At the ML-r2SCAN+rVV10 level, Zr3Bi2P2 in R-3m shows a plasma energy of 3.16 eV.
At the ML-r2SCAN+rVV10 level, a (0001)-oriented PtTe5 surface in P-3m1 shows a vacuum work function of 4.65 eV.
According to ML-r2SCAN meta-GGA, the point defect V_Zr⁰ in Zr5Si3C in P63/mcm (in the zirconium-rich limit) has a formation energy E_f of 3.50 eV.
According to ML-r2SCAN meta-GGA, Zn2Si3O8 in C2/m has an effective mass of electrons of 0.41 m₀.